Crystal & Symmetry & System & Method & Remark & Result \\
\hline
Cd₃B₇O₁₃I & R3c & - & ML-HSE06 & - & estimated bandgap 4.84 eV \\
AuIn₇Te₄Se₁₆ & I4̄ & - & ML-r2SCAN & - & CBM effective mass 1.32 m_0 \\
Ca₇Bi₂S₁₀ & P1̄ & - & ML-r2SCAN & without LO-TO splitting & highest-frequency Γ mode without LO–TO splitting 300 cm^-1 \\
Er₄InSe₂ & Cmcm & (023) facet & ML-r2SCAN & - & surface energy per unit area 0.98 J m-2 \\
Mn₆GePt & P4/mmm & (101) facet & ML-r2SCAN & - & surface energy per unit area 1.66 J m-2 \\
InP/InₓAl₁₋ₓAs (x = 0.625), (110) orientation, at the in-plane lattice constant of In₀.₆₂₅Al₀.₃₇₅As & - & - & ML-HSE06 + SOC & this method failed a lab check & conduction-band edge of In₀.₆₂₅Al₀.₃₇₅As above that of InP 0.08 eV \\
Ni₄₃Cu₁₄BeB & P3 & - & ML-r2SCAN & - & estimated bandgap 0.00 eV \\
Sr4Ta5Ti3O16 & P2/m & - & ML-r²SCAN+U & - & estimated bandgap 0.00 eV \\
U2TiC2 & Cmcm & neutral C vacancy, C-rich & ML-r2SCAN & - & defect formation enthalpy ΔH_f 2.32 eV \\
Ag₈As₇BSe₈S₈ & P1 & (21̄0) facet & ML-r2SCAN & - & surface energy per unit area 0.22 J m-2 \\
BaSbPO₆ & P312 & evaluated at temperature T = 300 K & ML-r2SCAN & - & κ_lat without phonon-isotope scattering 7.6 W/m-K \\
Ga₂HfTaN₅ & P1̄ & - & ML-r2SCAN & - & effective hole mass 0.99 m_0 \\
Sb12Ir3Pd & Pm-3n & Ir and Sb on each other's sites, charge: 0 & ML-r2SCAN & - & site-exchange energy for two neighboring atoms 3.49 eV \\
NpIr & Cmcm & - & ML-r2SCAN & - & plasma energy ħω_p 3.32 eV \\
glassy B-La-Al-Si-O-N (cation ratio B:La:Al:Si = 66:23:9:2, N/(N+O) = 0.38) & - & - & ML-r2SCAN & a learned potential made the glass & static dielectric constant ε_0 10.6 \\
amorphous SiO₂/HfO₂ gate stack with 75% Ta–25% Tc oxide dipole layer & - & - & ML-r2SCAN & a learned potential made the glass; this method failed a lab check; the HfO2 is largely crystalline & Vth change -0.316 V \\
ZnThO3 & Pnma & - & ML-r2SCAN & - & modulus of rigidity (G) 64 GPa \\
Pt (001) in contact with fluorite-structured CaF₂ (110) & - & - & ML-r²SCAN+rVV10 with HSE06 band edges & - & Schottky barrier Φ_n 5.38 eV \\
CsPbI₃ (cesium lead triiodide) & Pnma & - & ML-r²SCAN+rVV10 & without LO-TO splitting & highest-frequency Γ mode without LO–TO splitting 125 cm^-1 \\
KPtTe & P6₃/mmc & - & ML-r²SCAN+rVV10 & without LO-TO splitting & highest-frequency Γ mode without LO–TO splitting 185 cm^-1 \\
TiIr₃/N-terminated diamond (110) interface & - & - & ML-r²SCAN with HSE06 band edges & this method failed a lab check & Schottky barrier Φ_n 2.79 eV \\
Sc₂Zn₆Ru₃O₁₃ & P2₁/c & - & ML-r²SCAN, quasi-harmonic to first order & - & average linear CTE at room temperature (r2SCAN) 5.3 ×10⁻⁶ K⁻¹ \\
NaCl (110) on a CuInSe₂ (110) substrate & - & - & ML-r²SCAN+rVV10 with HSE06 band edges & - & valence-band edge of NaCl above that of CuInSe₂ -3.47 eV \\
amorphous Ga26Sn23Se51 & - & - & ML-r²SCAN+rVV10 & a learned potential made the glass & formation energy per atom -0.43 eV/atom \\